Compound	Space group	System	Theory	Remark	Result
TiSi2 (111) [Fddd]/Ga2O3 (0001) [R-3c] stack, coincidence cell 2	-	-	ML-r²SCAN+rVV10 with HSE06 band edges	this method failed a lab check	n-type Schottky barrier 0.95 eV
RaLaCuTiO6	P4/mmm	neutral O vacancy, O-rich limit	ML-r²SCAN+U	-	ΔEf 0.56 eV
YPd3 deposited on InAlP2 (110)	-	-	ML-r²SCAN with HSE06 band edges	this method failed a lab check	n-type Schottky barrier 1.12 eV
Ca8Ga8O19	Cm	substitutional Na on the Ca site, under the most favorable growth conditions for the defect	ML-r²SCAN with HSE06 band edges	further charges may be stable	defect formation enthalpy with the Fermi energy at midgap 0.33 eV